Rough figures, taken from calculations and perturbed at random.

Approximate r2SCAN | Mg<sub>i</sub> migration in bulk 2H-WSe<sub>2</sub> (+2 charge state) | (0 0 1) in-plane migration barrier | 0.57 eV
For the 3D migration barrier of Ta<sub>i</sub> migration in tetragonal SrTiO<sub>3</sub> (+5 charge state), approximate r2SCAN yields about 3.3 eV.
The predicted (0 0 1) in-plane migration barrier for Cr<sub>i</sub> migration in AlN (+3 charge state, unpaired electrons: 3), using approximate HSE06, is about 2.5 eV.
For the 3D migration barrier of Ni<sub>i</sub> migration in fluorite-type CaF<sub>2</sub> (+2 charge state, unpaired electrons: 2), approximate HSE06 yields about 1.9 eV.
Going by approximate HSE06, the 3D migration barrier for B<sub>i</sub> migration in ordered zinc-blende SiGe (-1 charge state) should be 0.91 eV.
Applied to Ni<sub>i</sub> migration in monoclinic HfO<sub>2</sub> (neutral), approximate HSE06 gives the (1 0 0) in-plane migration barrier as 2.06 eV.
For N<sub>i</sub> migration in rutile SnO<sub>2</sub> (+3 charge state), the migration energy along [0 0 1] at the approximate r2SCAN level of theory is about 0.2 eV.
Within approximate r2SCAN, the migration energy along [0 1 0] for Fe<sub>i</sub> migration in ordered crystalline InGaZnO<sub>4</sub> (+3 charge state, unpaired electrons: 5) comes to 0.92 eV.
The value we adopt for the approximate r2SCAN migration energy along [0 0 1] of Ni<sub>i</sub> migration in orthorhombic Si<sub>2</sub>N<sub>2</sub>O (neutral) is 0.46 eV.
Method: approximate r2SCAN; property: 3D migration barrier; structure: Ga migration by the interstitial mechanism in MgO (Fm-3m, rock-salt, charge +3); value: 0.77 eV.
As for Br<sub>i</sub> migration in rutile TiO<sub>2</sub> (+1 charge state), the 3D migration barrier with approximate HSE06 comes out at about 1.04 eV.
We report the approximate r2SCAN 3D migration barrier for N<sub>i</sub> migration in GaP (-1 charge state) as about 1.97 eV.
Note on Hf<sub>i</sub> migration in fluorite-type CaF<sub>2</sub> (+2 charge state, unpaired electrons: 2): 3D migration barrier with approximate HSE06 is about 2.4 eV.
